Estimated by a model fitted to DFT

ML-r2SCAN+rVV10 run on film of Pm-3m TiIr3(110) on Pnma Sb2Se3(101) (remark: this method failed a lab check: work of separation) finished: separation work = 2.67 J m⁻²
ML-r2SCAN+rVV10 run on film of P63/mmc Sr(10-10) on I41/a CaWO4(112) (remark: this method failed a lab check: work of separation) finished: separation work = 0.85 J m⁻²
ML-r2SCAN+rVV10 run on film of P-6m2 MoP(10-10) on R-3 MgPSe3(0001) (remark: this method failed a lab check: work of separation) finished: separation work = 0.35 J m⁻²
ML-r2SCAN+rVV10 run on film of P63/mmc Mg(10-10) on P42/nmc Nb4O5(101) finished: separation work = 1.94 J m⁻²
ML-r2SCAN+rVV10 run on Im-3m Ta(111) on C2/m Nb6C5(110) finished: separation work = 5.37 J m⁻²
ML-r2SCAN+rVV10 run on film of Im-3m Ta(110) on I-42d CuInTe2(110) (remark: this method failed a lab check: work of separation) finished: separation work = 2.33 J m⁻²
ML-r2SCAN+rVV10 run on C2/m NbAs2(10-1) on P63/mmc MoS2(0001) (remark: this method failed a lab check: work of separation) finished: separation work = 0.34 J m⁻²
ML-r2SCAN+rVV10 run on film of Pbam Y4C5(010) on P6222 NbSi2(10-10) finished: separation work = 3.49 J m⁻²